{"formula": "Zn8SO7", "sg": "R3m, #160", "case": "neutral oxygen monovacancy (VO), at the O-rich extreme", "xc": "ML-r2SCAN", "change in net magnetic moment [μB]": -0.01}
{"formula": "FrReF6", "sg": "R-3m", "case": "neutral Re vacancy, Re-rich", "xc": "ML-r2SCAN", "change in net magnetic moment [μB]": -1.44}
{"formula": "W6C5", "sg": "P3_112, #151", "case": "neutral carbon monovacancy (VC), at the C-rich extreme", "xc": "ML-r2SCAN", "change in net magnetic moment [μB]": 0.00}
{"formula": "ZrV2O5", "sg": "Cmcm", "case": "neutral Zr vacancy, Zr-rich", "xc": "ML-r2SCAN+U", "change in net magnetic moment [μB]": 0.51}
{"formula": "Mg15Co", "sg": "R3m", "case": "neutral Mg vacancy, Mg-rich", "xc": "ML-r2SCAN", "change in net magnetic moment [μB]": 0.01}
{"formula": "Pd2NiIn4Ti", "sg": "Imm2, #44", "case": "neutral nickel monovacancy (VNi), at the Ni-rich extreme", "xc": "ML-r2SCAN", "change in net magnetic moment [μB]": 0.01}
{"formula": "TlMoO4F", "sg": "P21/c", "case": "neutral Mo vacancy, Mo-rich", "xc": "ML-r2SCAN", "change in net magnetic moment [μB]": 0.03}
{"formula": "Rh3In7", "sg": "Pbam", "case": "neutral Rh vacancy, Rh-rich", "xc": "ML-r2SCAN", "change in net magnetic moment [μB]": 0.00}
{"formula": "CrLaSe3", "sg": "Pnma, #62", "case": "neutral chromium monovacancy (VCr), at the Cr-rich extreme", "xc": "ML-r2SCAN", "change in net magnetic moment [μB]": 2.45}
{"formula": "SrLa2ZnS5", "sg": "I4/mcm", "case": "neutral Zn vacancy, Zn-rich", "xc": "ML-r2SCAN", "change in net magnetic moment [μB]": 0.00}
{"formula": "WFe5", "sg": "P4/mmm", "case": "neutral W vacancy, W-rich", "xc": "ML-r2SCAN", "change in net magnetic moment [μB]": 1.53}
{"formula": "Co3Sb4O6F6", "sg": "I-43m, #217", "case": "neutral fluorine monovacancy (VF), at the F-rich extreme", "xc": "ML-r2SCAN+U", "change in net magnetic moment [μB]": 0.99}
{"formula": "Pd12Sc3Te", "sg": "P4/mmm, #123", "case": "neutral tellurium monovacancy (VTe), at the Te-rich extreme", "xc": "ML-r2SCAN", "change in net magnetic moment [μB]": 0.00}
{"formula": "CuLaSi", "sg": "P6_3/mmc, #194", "case": "neutral copper monovacancy (VCu), at the Cu-rich extreme", "xc": "ML-r2SCAN", "change in net magnetic moment [μB]": -0.01}
{"formula": "In2La3N5", "sg": "P2_1/c, #14", "case": "neutral lanthanum monovacancy (VLa), at the La-rich extreme", "xc": "ML-r2SCAN", "change in net magnetic moment [μB]": 1.08}
{"formula": "Bi5O9B", "sg": "Cmc2_1, #36", "case": "neutral bismuth monovacancy (VBi), at the Bi-rich extreme", "xc": "ML-r2SCAN", "change in net magnetic moment [μB]": 0.99}
{"formula": "PdCrGe", "sg": "P-62m, #189", "case": "neutral chromium monovacancy (VCr), at the Cr-rich extreme", "xc": "ML-r2SCAN", "change in net magnetic moment [μB]": 2.96}
{"formula": "MoO3", "sg": "P21/c", "case": "neutral Mo vacancy, Mo-rich", "xc": "ML-r2SCAN", "change in net magnetic moment [μB]": 0.02}
{"formula": "V2Te5", "sg": "C2/m, #12", "case": "neutral vanadium monovacancy (v_V), at the V-rich extreme", "xc": "ML-r2SCAN+rVV10", "change in net magnetic moment [μB]": 0.77}
{"formula": "GaPO4", "sg": "I-4, #82", "case": "neutral phosphorus monovacancy (VP), at the P-rich extreme", "xc": "ML-r2SCAN", "change in net magnetic moment [μB]": 1.00}
{"formula": "UCaLi2Se4", "sg": "P2/m, #10", "case": "neutral calcium monovacancy (VCa), at the Ca-rich extreme", "xc": "ML-r2SCAN", "change in net magnetic moment [μB]": -1.06}
{"formula": "CaS2O7", "sg": "P21/c", "case": "neutral Ca vacancy, Ca-rich", "xc": "ML-r2SCAN", "change in net magnetic moment [μB]": 2.06}
{"formula": "CrScSr3O6", "sg": "R-3c, #167", "case": "neutral chromium monovacancy (VCr), at the Cr-rich extreme", "xc": "ML-r2SCAN+U", "change in net magnetic moment [μB]": 1.38}
{"formula": "PbBi3CuTl2N3O12", "sg": "P-1, #2", "case": "neutral thallium monovacancy (VTl), at the Tl-rich extreme", "xc": "ML-r2SCAN", "change in net magnetic moment [μB]": 0.76}